Predictions of a model fitted to DFT for materials that may not exist (not simulated directly):

CdO/Hg0.5Mg0.5S0.125Se0.125Te0.75 heterojunction on CdTe(001) / ML-HSE06+SOC (remark: this method failed a lab check) / hole barrier from the first layer into the second -0.12 eV
MgSe/GaSb heterojunction on InP(110) / ML-HSE06+SOC (remark: this method failed a lab check) / hole barrier from the first layer into the second -2.49 eV
InP/In0.625Ga0.375As0.5Sb0.5 heterojunction on AlP0.125Sb0.875(110) / ML-HSE06+SOC (remark: this method failed a lab check) / hole barrier from the first layer into the second -0.73 eV
Al0.0625Ga0.9375As0.8125P0.1875/AlAs heterojunction on GaAs(001) / ML-HSE06+SOC (remark: this method failed a lab check) / hole barrier from the first layer into the second 0.49 eV